The ML-estimated total thermal conductivity of Fe3P0.62S0.38 (I-4) at room temperature is 0.0232 W/(cm K).

The ML-estimated forbidden gap of CsAg2PS6 at room temperature is 3.28 eV.